Approximate values from a learned model (not calculations).

Calculations on tetragonal LaHfPd₆ in No. 123 with ML-r2SCAN yield a shear modulus of 66 GPa.
With ML-HSE06+SOC, we obtain for In0.3125Ga0.6875As0.75Sb0.25/Al0.625Ga0.375As0.375Sb0.625 on InP(001) (remark: this method failed a lab check) a valence band offset Ev(In₀.₃₁₂₅Ga₀.₆₈₇₅As₀.₇₅Sb₀.₂₅) − Ev(Al₀.₆₂₅Ga₀.₃₇₅As₀.₃₇₅Sb₀.₆₂₅) of 0.01 eV.